Machine-learning estimates for possibly hypothetical materials.

Compound & Symmetry & Method & Result \\
\hline
YTaN2 & Pmmn & ML-r²SCAN & ħω_p (r²SCAN) 2.1 eV \\
BaIr & P6₃/mmc & ML-r²SCAN+rVV10 & ħω_p 3.7 eV \\
Pd₂PtAu₉ & P4/mmm & ML-r²SCAN & ħω_p 6.6 eV \\
Mg₂Mn₃GaLi₈ & C2/m & ML-r²SCAN & ħω_p 3.5 eV \\
Y3NbPd12 & P4/mmm & ML-r²SCAN & ħω_p 3.3 eV \\
Nb₃In₃Ag₂₈Sb₁₄ & I4₁/amd & ML-r²SCAN & ħω_p 2.1 eV \\
In₃Ni₈PdPt₃₆ & Imm2 & ML-r²SCAN & ħω_p 3.7 eV \\
Zr₆Ti₁₂Ga₃AgPd₂N₆ & P4mm & ML-r²SCAN & ħω_p 2.5 eV \\